Surrogate-model predictions for real and hypothetical materials.

[ML-r²SCAN] Cd3 S1 Te2 (space group Cmme): ε_elec from r2SCAN = 6.90
[ML-HSE06] Br6 Cs2 O18 Pt1 (space group R-3): high-frequency dielectric constant = 3.17
[ML-r2SCAN+U and HSE06] Bi1 Mg2 O5 (space group Pbam): high-frequency dielectric constant = 4.05
[ML-HSE06, on the structure from r2SCAN] Al3 Ba6 F19 Fe1 H5 (space group P-1): high-frequency dielectric constant = 2.40